Values estimated by a neural network for known or invented materials (not first-principles results).

With ML-DFT (r2SCAN), we obtain for Ga19Tc7Sn7Te8Au [P-1] an ε_∞ (r2SCAN) of 19.6. Calculations on InAs/AlAs0.3125P0.0625Sb0.625, strained to InAs (001) with ML-HSE06 + SOC (remark: this method failed a lab check) yield a hole barrier from InAs into AlAs0.3125P0.0625Sb0.625 of -0.07 eV.